Read every value below as a machine-learned estimate of what the stated method would give, not as a calculation or measurement. Some random noise has been added.

With exchange and correlation described by ML-predicted r2SCAN, the segregation energy (energy change on moving the dopant from inside the semiconductor to its most stable interface site) for the HfB2/Si(001) interface with one vanadium atom in an interstitial position (remark: an idealized interface) is -1.73 eV.
Note that the ML-predicted r2SCAN relaxed separation work (lower of the values for leaving the impurity on the film or on the substrate) for Cu3Au(111) on TiSi2(111) (C49 structure) with 1.1e15 S atoms per square centimetre trapped beneath the film (remark: not checked against measurements) is 0.6 J/m².
Applied to Pd occupying one Sn site directly beside an empty O lattice site in rutile SnO2, ML-predicted HSE06 gives the defect binding energy (pair and separate parts all uncharged, positive means bound) as about 2.3 eV.
If ML-predicted r2SCAN is used for an overlayer of Ag(111) on baddeleyite-type HfO2(111) with 8.2 H atoms per square nanometre at the buried interface (remark: not checked against measurements), the resulting relaxed adhesion energy (work per area to split the interface, minimized over which surface keeps the impurity) is 0.1 J/m².
With ML-predicted HSE06, the neutral-pair binding energy for one Ga atom in place of a host Ge atom with interstitial F as its nearest neighbour in SiGe, ordered as zinc blende (the real alloy is random) is 1.29 eV.
Q: What is the ML-predicted r2SCAN segregation energy (best interface site versus semiconductor bulk, negative values favour pile-up) for an interstitial Cu atom placed at the C49-TiSi2-on-SiGe(110) interface (remark: an idealized interface)? A: -1.8 eV.
Result for ZnS with the Ge-on-Zn substitution sitting right next to the O_i defect (remark: all defects neutral), ML-predicted HSE06 level, binding energy: 3.7 eV.
ML-predicted HSE06 puts the association energy (energy released on pairing, with all species neutral) for the first-neighbour pair formed by Se occupying one O site and one Ge atom in place of a host Al atom in Al2O3 (C2/m) at -1.10 eV.
Checked the ML-predicted HSE06 incremental binding energy (separate cluster and interstitial minus the combined complex, all neutral) for an interstitial Mn atom trapped by the Mg2V complex in germanium and got 2.65 eV.
For Pb(111) on B-ended aluminium diboride-type VB2(0001) with O at an areal density of 11.5 nm^-2 where the two meet (remark: this method has passed no lab check, and failed one on pairs that react), ML-predicted r2SCAN+rVV10 gives the work of separation (relaxed separated slabs minus the joined interface, per unit area, with the impurity on its preferred side) as 1.53 J/m².
